Within ML-r²SCAN+rVV10, a bilayer of Ta(OH)<sub>2</sub> (remark: this method failed a lab check) is found to have a work of separation W<sub>sep</sub> of 0.682 J/m2.
Within ML-r²SCAN+rVV10, a bilayer of TiTe<sub>5</sub> (remark: this method failed a lab check) is found to have a work of separation W<sub>sep</sub> of 0.291 J/m2.
bilayer CuC2NH2Br was studied in ML-r²SCAN+rVV10 (remark: this method failed a lab check), where its work of separation W<sub>sep</sub> equals 0.269 J/m2.
Within ML-r²SCAN+rVV10, a bilayer of ThSe<sub>3</sub> (remark: this method failed a lab check) is found to have a work of separation W<sub>sep</sub> of 0.277 J/m2.
Within ML-r²SCAN+rVV10, bilayer Nb<sub>2</sub>GaS<sub>2</sub> in the 1T phase (remark: this method failed a lab check) is found to have a work of separation W<sub>sep</sub> of 0.418 J/m2.
a bilayer of Ti<sub>2</sub>SbSe<sub>2</sub> was studied in ML-r²SCAN+rVV10 (remark: this method failed a lab check), where its work of separation W<sub>sep</sub> equals 0.391 J/m2.
a bilayer of MgAgAs<sub>2</sub>Se<sub>6</sub> was studied in ML-r²SCAN+rVV10 (remark: this method failed a lab check), where its work of separation W<sub>sep</sub> equals 0.291 J/m2.
Within ML-r²SCAN+rVV10, a bilayer of Nb<sub>2</sub>PtS<sub>6</sub> (remark: this method failed a lab check) is found to have a work of separation W<sub>sep</sub> of 0.352 J/m2.
a bilayer of TaS<sub>2</sub>Br<sub>2</sub> was studied in ML-r²SCAN+rVV10 (remark: this method failed a lab check), where its work of separation W<sub>sep</sub> equals 0.224 J/m2.
a bilayer of Nb<sub>3</sub>Te<sub>4</sub> was studied in ML-r²SCAN+rVV10 (remark: this method failed a lab check), where its work of separation W<sub>sep</sub> equals 0.394 J/m2.
Within ML-r²SCAN+rVV10, a bilayer of Ca<sub>2</sub>N (remark: this method failed a lab check) is found to have a work of separation W<sub>sep</sub> of 0.504 J/m2.
a bilayer of TiZrS<sub>4</sub> was studied in ML-r²SCAN+rVV10 (remark: this method failed a lab check), where its work of separation W<sub>sep</sub> equals 0.294 J/m2.